Estimates, from a fitted model

Columns: ML-estimated bulk modulus [GPa]; ML-estimated Debye temperature [K]; ML-estimated heat of formation [eV per atom]; ML-estimated rigidity [GPa]
RuLaTaO₆, 140, 372, -2.69, 52
H₀.₀₈Al₀.₇₂Co₆.₃₂W₀.₈₈, 210, 451, -0.09, 100
CoCaBaPO₆, 100, 430, -2.75, 52
Cu₃GaNb₂, 180, 379, -0.19, 83
I2O7, 28, 275, -0.14, 23.7
Mo₂NiP₂O₁₂, 73, 460, -2.10, 45.6
Ge₀.₉₇Hf₀.₀₃O₂, 100, 501, -2.00, 59
PtTi₂Ba₂Se₈, 36, 189, -1.39, 16.6
Sn₂₄K₄, 35, 173, -0.15, 14.3
V₂SiN, 210, 628, -0.85, 112
Sr₂BaCu₂Bi₂O₈, 74, 316, -1.94, 45.9
YGe₂, 76, 282, -0.66, 32.5
NbCr₃O₁₂P₂, 110, 587, -2.53, 75
CrTaTe4, 37, 167, -0.39, 21.4
Ni2FeH6, 130, 577, 0.02, 63
NH4As4O6Cl, 25, 270, -0.98, 13.7
CoBr3, 15, 147, -0.59, 8.9
RuO₃ (Pm3̄m, No. 221), 170, 481, -0.76, 101
V3Ir0.6Al0.4, 210, 443, -0.36, 88
Pd₄Al₄Y₃, 110, 305, -0.92, 44.2
RuHg₂O₄, 74, 199, -0.85, 22.8
CoGeO₆H₆ (P4₂/n, No. 86), 70, 518, -1.27, 34.2
SmSi2Pd2, 140, 334, -0.95, 57
Cu₃In₄YO₁₂, 170, 461, -1.70, 70